compound & symmetry & system & functional & remark & result \\
\hline
terbium hafnium niobium oxide (TbHfNbO5) & Cmc2_1 & - & ML-DFT (r2SCAN) & 4f levels left out & predicted energy band gap 1.57 eV \\
barium cadmium sulfide (Ba2CdS3) & Pnma & (011) face & ML-DFT (r2SCAN) & - & E_vac − E_VBM 4.33 eV \\
Na2Nd3Ni6B2N6 & Cm & - & ML-DFT (r2SCAN) & - & orientation-averaged linear expansion coefficient α(300 K) 10.1 ×10⁻⁶ K⁻¹ \\
dysprosium silver arsenide (Dy6AgAs2) & P-62m & - & ML-DFT (r2SCAN) & - & formation enthalpy -0.78 eV/atom \\
amorphous gallium-arsenic-selenium (5 at.% Ga, 38 at.% As and 57 at.% Se) & - & - & an ML model of a learned potential & - & dens. 4.32 g/cc \\
ZnSe(001)/Zr5Si3 interface & - & - & ML-DFT (r2SCAN) & - & interfacial energy γ -0.07 J m-2 \\
cubic BaSnO3(110)/rhombohedral AlF3(01-12) & - & - & ML-r2SCAN+rVV10 with HSE06 band edges & - & valence band lineup (BaSnO3 measured from AlF3) 3.24 eV \\
β-Al0.5In0.25Ga1.25O3/β-In0.5Al1.5O3 heterojunction on a (001) β-Al0.75Ga1.25O3 substrate & - & - & an ML model of a dielectric-dependent hybrid + spin-orbit coupling & this method failed a lab check & conduction band lineup (β-Al1.5In0.5O3 measured from β-Al0.5In0.25Ga1.25O3) 0.59 eV \\